According to ML-r2SCAN, ThTa3Ni2 (space group #191) has a D(EF) of 1.00 per eV per atom.